ML-r2SCAN+rVV10 gives P6₃/mmc MoTe₂(0001) with a Fm3̄m NbN(100) overlayer a dipole-induced potential shift at the interface of -1.1 eV.
ML-r2SCAN+rVV10 gives Ama2 Sr₂GeSe₄(100) with a R3̄c NdCuO₃(112̄0) overlayer a dipole-induced potential shift at the interface of 1.7 eV.